{"compound": "TiP2H10C12O8", "space_group": "P-3m1, #164", "method": "ML-r²SCAN+rVV10", "electron effective mass [electron masses]": 8.6}
{"compound": "NH4CuPO4·H2O", "space_group": "Pmn21", "method": "ML-r²SCAN+U", "electron effective mass [electron masses]": 7.0}
{"compound": "La2FrF7", "space_group": "Cmmm, #65", "method": "ML-r2SCAN meta-GGA", "electron effective mass [electron masses]": 11.1}
{"compound": "VSnZnF6", "space_group": "P1, #1", "method": "ML-r²SCAN+U", "electron effective mass [electron masses]": 0.81}